## Ga(010) on HfO2(110) (polar orthorhombic hafnia structure)
ML-r2SCAN+rVV10 with HSE06 band edges results
electron injection barrier: 2.34 eV

## LaScO$_{3}$(001)/TiAl(101) interface
ML-r2SCAN+rVV10 with HSE06 band edges results
electron injection barrier: 1.49 eV

## diamond-type C(110)/Pt(001) interface
ML-r2SCAN+rVV10 with HSE06 band edges results
electron injection barrier: 3.99 eV

## YF$_{3}$(001)/Cu(111) interface
ML-r2SCAN+rVV10 with HSE06 band edges results
electron injection barrier: 4.50 eV

## rutile-type GeO$_{2}$(110)/Pd(111) interface
ML-r2SCAN+rVV10 with HSE06 band edges results
electron injection barrier: 0.92 eV

## rutile-type SiO$_{2}$(110)/RuAl(110) interface
ML-r2SCAN+rVV10 with HSE06 band edges results
electron injection barrier: 3.63 eV

## BaF$_{2}$(110)/Cu(001) interface
ML-r2SCAN+rVV10 with HSE06 band edges results
electron injection barrier: 3.67 eV

## MgF$_{2}$(101)/Cu(111) interface
ML-r2SCAN+rVV10 with HSE06 band edges results
electron injection barrier: 3.37 eV